Estimates, from a fitted model

Columns: ML-estimated electrical resistivity [μΩ cm]; ML-estimated formation enthalpy [eV/atom]
IrGe₅ 106, -0.18
Co₅B₂Pt 60, -0.23
TbAsS 154, -1.7
Ce₀.₁₅Gd₀.₈₅ 152, -0.07
EuNiSb 122, -0.8
Zr₂Al₀.₄₃Sn₀.₅₇C 40.1, -0.9
CaSi2Ir3 39.1, -0.8
La₀.₇₅Ce₀.₂₅Co₁.₇₁As₂ 109, -0.8
LaFe₉Si₄ 141, -0.34
ErNi2B2N 46.3, -0.77
SrFeNiAs₂ (I4/mmm, No. 139) 96, -0.65
Nb₀.₈₆Ru₀.₄Rh₀.₆Sb (F4̄3m, No. 216) 207, -0.46
HfZrFeNbC4 129, -0.67
DyFe2Si2 87, -0.61
Ni₂SnGe₂ 19.5, -0.26
La₀.₃Lu₀.₇As 113, -1.6
Cu2.55Ni0.45Sn 11.7, -0.09
TbSn₃Si 40.7, -0.44
CeCd₂Ge₂ (I4/mmm, No. 139) 77, -0.44
Pr(Sb₃Co)₄ 127, -0.27
Yb₁.₆₄Pb₁.₃₆ 54, -0.62
P₂Pd₄O 55, -0.69
ErRh₂Pb 23.2, -0.69
Ti₃GeN 72, -1.2
Cu3YBi2 39.7, -0.31
IrFeMnBi (F4̄3m, No. 216) 106, -0.06
NdAl₀.₉₉Si₁.₀₁ (I4₁/amd, No. 141) 55, -0.71
CaAs₂ 91, -0.77
CrPtIn 107, -0.34
Eu₃Pd₂₃Si₁₁ 76, -0.78
V₀.₃₁₂₅Co₀.₉₃₇₅Ge 132, -0.23
KOs2P2 82, -0.44